ML estimates for known or invented materials (not simulated directly).

scandium copper sulfide (ScCuS2) (Pnma, No. 62), (101) surface plane, from the bulk band edges by ML-DFT-r2SCAN => E_vac − E_VBM 5.4 eV
amorphous Al0.7Hf0.3O1.65 on 4H-SiC by ML-r2SCAN with hybrid band edges (remark: a learned potential made the glass; this method failed a lab check) => electron injection barrier 1.1 eV
Ca8Zr4In3Pd9 intermetallic (Pmm2, No. 25) by ML-DFT-r2SCAN => B0 66 GPa
Y3Zr2Ag4 (P-3m1) by ML-DFT-r2SCAN => B0 78 GPa
magnesium chromium oxide (Mg2CrO4) (C2/c, No. 15) by ML-r2SCAN+U => average electron effective mass 4 mₑ
hafnium niobium oxide (HfNbO4) (P21/c, No. 14), Hf–Nb antisite pair, charge: 0 by ML-DFT-r2SCAN => energy cost of swapping two nearby atoms -0.5 eV
Ba4MgSe5 (R-3m), (10-110) surface, from the bulk band edges by ML-DFT-HSE06 => E_vac − E_VBM 4.8 eV
amorphous Fe67Ni23Ta10 by ML-DFT-r2SCAN (remark: a learned potential made the glass) => mass density 9.3 g cm⁻³
RbLi6SbO6 (R-3m, No. 166), Rb vacancy defect (Vac_{Rb}) by ML-DFT-HSE06 (remark: further charges may be stable) => acceptor ionization energy (0/-1) 0.5 eV
Tl5Au2Sr5(SeO4)12 (P2/m, No. 10), (001) surface plane by ML-DFT-r2SCAN => γ_surf 0.3 J/m2
lanthanum indium sulfide (La9In5S21) (R3, No. 146), neutral S vacancy defect (Vac_{S}), S-rich by ML-r2SCAN+rVV10 => formation energy E_f 2.1 eV
CaCd11Zn4S16 (I-42m) by ML-r2SCAN+rVV10 => static dielectric constant ε0 9
monolayer ZrS2 on TiS2 by ML-r2SCAN+rVV10 => work of separation without relaxation 0.2 J/m2
CsLaS2 (R-3m) by ML-r2SCAN+rVV10 => ΔHf -2.2 eV per atom
Bi3Ti deposited on a-Al2O3 by ML-DFT-r2SCAN (remark: a learned potential made the glass; this method failed a lab check) => effective work function of the metal on the dielectric 4.2 eV
Ba3MgGa3CoPt6 (I4mm, No. 107) by ML-DFT-r2SCAN => estimated VBM–CBM gap 0.0 eV